ML-r2SCAN+rVV10 predicts that AgBi3 in P3m1, No. 156 has an enthalpy of formation of 0.11 eV atom⁻¹.
ML-r2SCAN+rVV10 gives RbGaBiH in P3m1, No. 156 an enthalpy of formation of -0.34 eV atom⁻¹.
ML-r2SCAN predicts that HfIr2Si2 in P4/nmm, No. 129 has an enthalpy of formation of -0.92 eV atom⁻¹.
ML-r2SCAN gives Nb3Co4Al12 in P63/mmc, No. 194 an enthalpy of formation of -0.43 eV atom⁻¹.
ML-r2SCAN+rVV10 predicts that TlRaVS4 in P21/m, No. 11 has an enthalpy of formation of -1.35 eV atom⁻¹.
ML-r2SCAN predicts that Na2ZnAu6O11 in Ama2 has an enthalpy of formation of -0.60 eV atom⁻¹.
ML-r2SCAN predicts that Na2AgIn2 in R-3m has an enthalpy of formation of -0.14 eV atom⁻¹.
ML-r2SCAN predicts that Ga2NiIr3Pt6Rh4 in P4/mmm, No. 123 has an enthalpy of formation of -0.20 eV atom⁻¹.